{"compound": "HoGeRhO5", "space_group": "Cc", "method": "ML-DFT (r2SCAN)", "remark": "without LO-TO splitting", "highest phonon wavenumber at q = 0 (without LO–TO splitting) [cm^-1]": 772}
{"compound": "Al₅Ga₄Ag", "space_group": "C2/m, no. 12", "method": "ML-DFT (r2SCAN)", "remark": "without LO-TO splitting", "highest phonon wavenumber at q = 0 (without LO–TO splitting) [cm^-1]": 285}
{"compound": "CoZnMn₂LiBaO₈", "space_group": "C222₁, no. 20", "method": "ML-r²SCAN+U", "remark": "without LO-TO splitting", "highest phonon wavenumber at q = 0 (without LO–TO splitting) [cm^-1]": 715}
{"compound": "ZrBaTeO₆", "space_group": "P3̄1c, no. 163", "method": "ML-DFT (r2SCAN)", "remark": "without LO-TO splitting", "highest phonon wavenumber at q = 0 (without LO–TO splitting) [cm^-1]": 694}